IrGeO4 (C2/m), (110)-oriented surface | ML-r2SCAN meta-GGA | valence band maximum below the vacuum level 6.44 eV
Na2MgSi5O12 clinopyroxene, (10-1)-oriented surface | ML-r²SCAN+rVV10 | valence band maximum below the vacuum level 6.51 eV
LiB5O7(OH)2 (P21/c), (110)-oriented surface | ML-r2SCAN meta-GGA | valence band maximum below the vacuum level 7.47 eV
TaPO5 (P42/m), (001)-oriented surface | ML-r2SCAN meta-GGA | valence band maximum below the vacuum level 8.74 eV
hafnium tribromide (HfBr3) (R-3m), (01-12)-oriented surface | ML-r2SCAN meta-GGA | valence band maximum below the vacuum level 4.42 eV
Sr5O2(VO4)2 (P4212), (100)-oriented surface | ML-r2SCAN meta-GGA | valence band maximum below the vacuum level 4.21 eV
NaBa4B3N6 (Im-3m), (110)-oriented surface | ML-r2SCAN meta-GGA | valence band maximum below the vacuum level 2.68 eV
zirconium orthosilicate (ZrSiO4) (Pca21), (100)-oriented surface | ML-r2SCAN meta-GGA | valence band maximum below the vacuum level 7.72 eV
Hf6In2Ru3O21 (P-1), (-111)-oriented surface | ML-r2SCAN meta-GGA | valence band maximum below the vacuum level 5.47 eV
Be3As2Se6 (I-43m), (110)-oriented surface | ML-r²SCAN+rVV10 | valence band maximum below the vacuum level 5.91 eV
KLiSi2O5 (P21/c), (010)-oriented surface | ML-r²SCAN+rVV10 | valence band maximum below the vacuum level 5.65 eV
LiGa2AgSe2S2 (P-1), (101)-oriented surface | ML-r²SCAN+rVV10 | valence band maximum below the vacuum level 5.84 eV
Sr2LaSbO6 (P21/c), (010)-oriented surface | ML-r2SCAN meta-GGA | valence band maximum below the vacuum level 5.42 eV
Rb2ZnSiO4 (I-4), (100) surface | ML-r2SCAN meta-GGA | valence band maximum below the vacuum level 5.14 eV
Ba2BeP2 (Ibam), (100)-oriented surface | ML-r²SCAN+rVV10 | valence band maximum below the vacuum level 2.37 eV
PoGe4TeO12 (P-1), (1-11)-oriented surface | ML-r²SCAN+rVV10 | valence band maximum below the vacuum level 6.77 eV
CuZnGaSe3 (Cc), (010) surface | ML-r²SCAN+rVV10 | valence band maximum below the vacuum level 5.24 eV
calcium magnesium tungstate (Ca2MgWO6) (Fm-3m), (110)-oriented surface | ML-r2SCAN meta-GGA | valence band maximum below the vacuum level 6.25 eV
Mg5Zn4CdTe4S6 (P-1), (001)-oriented surface | ML-r²SCAN+rVV10 | valence band maximum below the vacuum level 5.90 eV
Cs2ScAlTe4 (Fddd), (001)-oriented surface | ML-r²SCAN+rVV10 | valence band maximum below the vacuum level 4.60 eV
ErSmTa2O8 (Imm2), (010)-oriented surface | ML-r2SCAN meta-GGA (remark: 4f levels left out) | valence band maximum below the vacuum level 7.58 eV
Ba2Al2S5 (C2), (001)-oriented surface | ML-r2SCAN meta-GGA | valence band maximum below the vacuum level 5.18 eV
BaZrS3 (P4/nmm), (001) surface | ML-r2SCAN meta-GGA | valence band maximum below the vacuum level 4.90 eV
Ga3Al3AsS8 (P222), (110)-oriented surface | ML-r²SCAN+rVV10 | valence band maximum below the vacuum level 5.63 eV